Every entry in this file is a machine-learned estimate of what the listed functional would return, not a calculated or measured result. Some random noise has been added.

Density functional theory with ML-predicted r2SCAN puts the dopant segregation energy for an interface between La₀.₈Si₀.₂O₁.₆ and Si(100) containing magnesium occupying one Si site (remark: an idealized interface; a learned potential made the glass) at -2.19 eV.
Based on ML-predicted HSE06, the interstitial trapping energy (energy before capture minus energy after, neutral charge states throughout) for the defect in Ge made by adding an extra hydrogen atom between lattice sites to a vacancy whose nearest neighbours include four P is estimated at 1.6 eV.
In this work, the binding energy for neutral pair from neutral constituents (energy released on pairing) for interstitial Au next to interstitial Ni in monoclinic HfO2 (P21/c) at the ML-predicted HSE06 level is about 2.2 eV.
For the Cl-Sb pair (Cl_O–Sb_O) in cubic yttrium oxide (Ia-3), we find the ML-predicted HSE06 E_bind (neutral defects, positive means attraction) to be 2.54 eV.
Using ML-predicted HSE06, we find that the binding energy (positive if they attract) (between neutral defects) for Sc on Ga's site next to interstitial Ni in zinc-blende GaP (F-43m) is 0.7 eV.
For the work of adhesion (energy per area to part the interface into relaxed surfaces, leaving the impurity where the energy is lower) of the Ag(111)-on-Ti₅Si₃(101̄0) interface carrying an amount of nitrogen equivalent to 1 ML (remark: this method has passed no lab check, and failed one on pairs that react), ML-predicted r2SCAN+rVV10 yields 1.0 J/m².
We report the ML-predicted r2SCAN+rVV10 relaxed work of separation (impurity left on the energetically preferred surface) for Ta₂O₅(111) coated with In(101), with 4.0 fluorine atoms per square nanometre at the boundary (remark: this method failed a lab check: a work of adhesion's change between two substrates) as 0.98 J/m².
